Estimates from a network trained on simulations for real and hypothetical materials (not calculations):

[ML-r²SCAN+rVV10 with HSE06 band edges] cubic Ti3AlN(111) on a monoclinic Cu2SiSe3(010) substrate (remark: this method failed a lab check): φ_Bp = 1.0 eV
[ML-r²SCAN+rVV10 with HSE06 band edges] I-4 Ni3P(110) on P21/c Pb2O3(100) (remark: this method failed a lab check): φ_Bp = 1.5 eV
[ML-r²SCAN+rVV10 with HSE06 band edges] Pm-3m HfRu(110) on P4/nbm BaAl2Te4(100), fit 2 (remark: this method failed a lab check): φ_Bp = 1.5 eV
[ML-r²SCAN+rVV10 with HSE06 band edges] Cmcm Hf3AlN(001) on P4/nmm SnO(001) (remark: this method failed a lab check): φ_Bp = 0.4 eV
[ML-r²SCAN+rVV10 with HSE06 band edges] cubic K(100) on a cubic SrMnO3(100) substrate (remark: this method failed a lab check): φ_Bp = 1.9 eV
[ML-r²SCAN+rVV10 with HSE06 band edges] cubic VTc(110) on a monoclinic ScTaO4(010) substrate, fit 3 (remark: this method failed a lab check): φ_Bp = 4.6 eV
[ML-r²SCAN+rVV10 with HSE06 band edges] hexagonal VP(10-10) on a monoclinic Bi2In4S9(100) substrate (remark: this method failed a lab check): φ_Bp = 2.1 eV
[ML-r²SCAN+rVV10 with HSE06 band edges] P63/mmc C(0001) on Fm-3m Li2Te(111) (remark: this method failed a lab check): φ_Bp = 0.1 eV
[ML-r²SCAN+rVV10 with HSE06 band edges] trigonal HfTe2(0001) on a rhombohedral CaPdF6(01-12) substrate (remark: this method failed a lab check): φ_Bp = 3.8 eV
[ML-r²SCAN+rVV10 with HSE06 band edges] hexagonal La(0001) on an orthorhombic YF3(111) substrate (remark: this method failed a lab check): φ_Bp = 7.8 eV
[ML-r²SCAN+rVV10 with HSE06 band edges] P4/mmm NbRu(111) on Fm-3m KBr(100) (remark: this method failed a lab check): φ_Bp = 4.3 eV
[ML-r²SCAN+rVV10 with HSE06 band edges] tetragonal WSi2(001) on an orthorhombic YF3(010) substrate (remark: this method failed a lab check): φ_Bp = 7.0 eV
[ML-r²SCAN+rVV10 with HSE06 band edges] P-3m1 ZrTe2(0001) on Pna21 CdP2(100), fit 2 (remark: this method failed a lab check): φ_Bp = 0.3 eV
[ML-r²SCAN+rVV10 with HSE06 band edges] P-3m1 NiTe2(0001) on P63/mmc MgMoN2(10-12) (remark: this method failed a lab check): φ_Bp = 0.2 eV
[ML-r²SCAN+rVV10 with HSE06 band edges] orthorhombic Ni2Si(101) on a tetragonal InGaAs2(100) [zincblende (110)] substrate (remark: this method failed a lab check): φ_Bp = 0.6 eV
[ML-r²SCAN+rVV10 with HSE06 band edges] P63/mmc Hf(0001) on P-3m1 ZrSe2(0001), fit 2 (remark: this method failed a lab check): φ_Bp = 0.7 eV